Surrogate-model predictions

surrogate r²SCAN+rVV10 run on MnP-structured NiSi(210)–Ir(001) interface (remark: this method has passed no lab check, and failed one on pairs that react) finished: work of separation = 4.63 J/m²
surrogate r²SCAN+rVV10 run on P4/mmm TiAl(101) on P63/mmc Ti2GaC(0001) finished: work of separation = 4.09 J/m²
surrogate r²SCAN+rVV10 run on BeO₂H₂(001) [P2₁2₁2₁]/Na₄OI₂(001) [I4/mmm] stack finished: work of separation = 0.47 J/m²
surrogate r²SCAN+rVV10 run on W₅Si₃(100) [I4/mcm]/MgTa₂O₆(100) [P4₂/mnm] stack (remark: this method failed a lab check: work of separation) finished: work of separation = 1.5 J/m²
surrogate r²SCAN+rVV10 run on NbTe₄(110) [P4/mcc]/CaSO₄(001) [Cmcm] stack (remark: this method failed a lab check: work of separation) finished: work of separation = 0.21 J/m²
surrogate r²SCAN+rVV10 run on ζ-Fe2N-structured V₂C(110)–Pd(001) interface (remark: this method has passed no lab check, and failed one on pairs that react) finished: work of separation = 4.56 J/m²
surrogate r²SCAN+rVV10 run on F-43m ZnSe(111)A on P-3m1 Sm2O2S(0001) finished: work of separation = 0.62 J/m²
surrogate r²SCAN+rVV10 run on LaSe(100) [Fm3̄m]/RbSmS₂(101̄4) [R3̄m] stack (remark: this method failed a lab check: work of separation) finished: work of separation = 1.26 J/m²
surrogate r²SCAN+rVV10 run on Cmcm NiB(010) on P6/mmm YSi2(10-11) finished: work of separation = 2.07 J/m²
surrogate r²SCAN+rVV10 run on TaB(010) [Cmcm]/In(101) [I4/mmm] stack finished: work of separation = 3.23 J/m²
surrogate r²SCAN+rVV10 run on FePt(001) [P4/mmm]/Bi₂Ru₂O₇(100) [Fd3̄m] stack finished: work of separation = 2.18 J/m²
surrogate r²SCAN+rVV10 run on Al(111) [Fm3̄m]/K₂Se₃(110) [Cmc2₁] stack (remark: this method failed a lab check: work of separation) finished: work of separation = 0.94 J/m²